Machine-learning estimates, not calculations

| compound | symmetry | case | method | remark | result |
|---|---|---|---|---|---|
| HfZrO4 | Pc | B on Zr's site next to a vacancy of Hf, an ordered alloy | ML-estimated HSE06 | - | E_B (neutral) 1.18 eV |
| monoclinic HfO2 | P21/c | first-neighbour pair formed by the F interstitial and P at a site normally held by O | ML-estimated HSE06 | - | binding energy, neutral complex from neutral partners 3.09 eV |
| α-quartz SiO2 | - | extra K atom between lattice sites next to an interstitial Cr atom | surrogate HSE06 | shallow levels aren't counted | transition level below conduction band (0/-1) 0.97 eV |
| wurtzite ZnO | - | Ge at a site normally held by Zn as a nearest neighbour of the Nb_Zn substitutional defect | ML-HSE06 | shallow levels aren't counted | +3/+2 level, VBM-referenced 1.72 eV |
| SiC | F-43m | N migration by the vacancy mechanism, 3C, on Si's site, paired with a vacancy of Si, charge -2 | ML-predicted r2SCAN | - | rate-limiting migration barrier 5.5 eV |
| h-BN | P63/mmc | one Ta atom in place of a host B atom and Mg substituting for B on neighbouring sites | ML-HSE06 | shallow levels aren't counted | ε(0/-1) referenced to the valence band edge 4.01 eV |
| cubic Sc2O3 | - | Zr-on-Sc substitution in the first coordination shell of one Ca atom in place of a host Sc atom | ML-estimated HSE06 | - | E_B (neutral) 4.93 eV |
| AlAs | F-43m | interstitial Ge diffusion, zinc-blende, charge 0 | ML-estimated HSE06 | - | migration barrier 0.81 eV |
| ZB GaAs | - | extra, interstitial Cu atom beside N at an As site | ML-estimated HSE06 | - | charge-conserving binding energy for N_As(0) + Cu_i(+1) → N_As–Cu_i(+1) 0.19 eV |
| hexagonal GaN | - | substitutional Mo on the Ga site in the first coordination shell of an interstitial Li atom | ML-estimated HSE06 | - | binding energy evaluated at mid-gap -0.29 eV |
| monoclinic ZrO2 | - | As on the Zr site paired with a Sr_Zr substitution | ML-predicted HSE06 | shallow levels aren't counted | transition level above valence band (-1/-3) 3.62 eV |
| hafnon, HfSiO4 | - | single O vacancy next to substitutional Ga on the Si site | surrogate HSE06 | - | fixed-charge binding energy for Ga_Si(-1) + v_O(0) → Ga_Si–v_O(-1) 1.01 eV |